According to ML-DFT (r2SCAN), Ta6Cr5Mn (space group Immm) has a plasma frequency ωp of 5.22 eV.